Surrogate-model predictions

ML-r2SCAN+rVV10 run on Ccce AuSn4(001) on Pm-3m AuZn(100) finished: work per unit area to separate the interface into two free surfaces = 1.45 J/m²
ML-r2SCAN+rVV10 run on film of tetragonal Y₂BiO₂ (101) on tetragonal BaTiO₃ (210) (remark: this method failed a lab check: work of separation) finished: work per unit area to separate the interface into two free surfaces = 1.7 J/m²
ML-r2SCAN+rVV10 run on I4/mmm MoSi2(001) on P6322 Ni3N(0001) finished: work per unit area to separate the interface into two free surfaces = 4.87 J/m²
ML-r2SCAN+rVV10 run on film of face-centered cubic Pt (111) on rhombohedral NaN₃ (112̄0) (remark: this method failed a lab check: work of separation) finished: work per unit area to separate the interface into two free surfaces = 0.76 J/m²
ML-r2SCAN+rVV10 run on film of tetragonal SnO (001) on rhombohedral LaAlO₃ (011̄2) finished: work per unit area to separate the interface into two free surfaces = 0.56 J/m²
ML-r2SCAN+rVV10 run on film of tetragonal YB₄ (100) on cubic Fe (100) finished: work per unit area to separate the interface into two free surfaces = 2.3 J/m²
ML-r2SCAN+rVV10 run on film of TiSi₂ (010) [Cmcm] on cubic HoTl (100) finished: work per unit area to separate the interface into two free surfaces = 3.15 J/m²
ML-r2SCAN+rVV10 run on Pm-3n W(110) on Pbcn V2C(110) finished: work per unit area to separate the interface into two free surfaces = 6.4 J/m²
ML-r2SCAN+rVV10 run on P4/nmm ThOS(001) on Fm-3m NaF(100) finished: work per unit area to separate the interface into two free surfaces = 0.33 J/m²
ML-r2SCAN+rVV10 run on film of fcc Cu (111) on tetragonal HgCdTe₂ (100) [zincblende (110)] (remark: this method failed a lab check: work of separation) finished: work per unit area to separate the interface into two free surfaces = 1.29 J/m²
ML-r2SCAN+rVV10 run on R-3m Bi2Te2S(0001) on R-3m Ge4As2Te7(0001) finished: work per unit area to separate the interface into two free surfaces = 0.32 J/m²
ML-r2SCAN+rVV10 run on Li₂O (111) (antifluorite structure) covered by CoAl (110) (remark: this method failed a lab check: a work of adhesion's change between two substrates) finished: reversible work per unit area to separate the interface into two free surfaces = 0.62 J/m²
ML-r2SCAN+rVV10 run on P4/nmm CaHI(001) on Pmc21 InGaN2(100) [wurtzite (11-20)] finished: work per unit area to separate the interface into two free surfaces = 0.43 J/m²
ML-r2SCAN+rVV10 run on F-43m SiC(110) on Fm-3m BaF2(111) finished: work per unit area to separate the interface into two free surfaces = 1.16 J/m²
ML-r2SCAN+rVV10 run on film of tetragonal MgF₂ (110) on tetragonal Ba₂ZnN₂ (110) finished: work per unit area to separate the interface into two free surfaces = 0.59 J/m²
ML-r2SCAN+rVV10 run on film of anti-ThCr2Si2-type Gd₂BiO₂ (001) on cubic LaP (100) (remark: this method failed a lab check: work of separation) finished: work per unit area to separate the interface into two free surfaces = 1.64 J/m²
ML-r2SCAN+rVV10 run on Pnma IrSi(010) on Pnma SrIn2O4(100) (remark: this method failed a lab check: work of separation) finished: work per unit area to separate the interface into two free surfaces = 2.43 J/m²
ML-r2SCAN+rVV10 run on film of trigonal Ti₆O (0001) on hexagonal LaCu₂ (101̄1) finished: work per unit area to separate the interface into two free surfaces = 2.95 J/m²
ML-r2SCAN+rVV10 run on film of tetragonal CoSn₂ (101) on hexagonal SrP (101̄0) (remark: this method failed a lab check: work of separation) finished: work per unit area to separate the interface into two free surfaces = 1.35 J/m²
ML-r2SCAN+rVV10 run on film of cubic Na₂S (111) on α-GaGeTe (0001) finished: work per unit area to separate the interface into two free surfaces = 0.22 J/m²
ML-r2SCAN+rVV10 run on film of hexagonal Sr (101̄1) on hexagonal GaN (101̄0) (remark: this method failed a lab check: work of separation) finished: work per unit area to separate the interface into two free surfaces = 1.84 J/m²
ML-r2SCAN+rVV10 run on film of cubic InSb (110) on tetragonal SnO₂ (100) finished: work per unit area to separate the interface into two free surfaces = 0.82 J/m²
ML-r2SCAN+rVV10 run on Ti-terminated Ti₅Si₃ (101̄1) (Mn5Si3 structure) covered by Sb (0001) (remark: this method has passed no lab check, and failed one on pairs that react) finished: reversible work per unit area to separate the interface into two free surfaces = 1.88 J/m²
ML-r2SCAN+rVV10 run on film of rhombohedral Zr₃O (112̄3) on cubic TiC (100) finished: work per unit area to separate the interface into two free surfaces = 3.78 J/m²